Rough figures, taken from calculations and perturbed at random

compound; system; method; remark; result
wurtzite GaN; 1NN complex of the Ga interstitial with the Al-on-Ga substitution; approximate HSE06; "Al_Ga–Ga_i(+3) has rearranged away from the named sites; the host may rearrange around Al_Ga–Ga_i(+1)"; +3/+1 transition level relative to the CBM (downward) 1.38 eV
monoclinic HfO2; one Ta atom in place of a host Hf atom and one Lu atom in place of a host Hf atom on neighbouring sites; approximate HSE06; -; binding energy (positive if they attract) (Lu_Hf(-1) + Ta_Hf(0) → Lu_Hf–Ta_Hf(-1)) 0.16 eV